Estimated by a model fitted to DFT

FeB-type ZrGe (010)/rhombohedral NiS (112̄0) interface by ML-predicted r2SCAN+rVV10 → ideal work of separation 2.41 J m-2